Estimated by a model fitted to DFT

Calculations on Pd on C's site next to Si on C's site in 4H-SiC with ML-predicted HSE06 (remark: shallow levels aren't counted) yield a 0/-1 charge-state transition energy above the VBM of 2.12 eV.
With ML-HSE06, we obtain for an empty O lattice site next to interstitial Na in monoclinic HfO2 (P21/c) a binding energy of the neutral pair of 1.35 eV.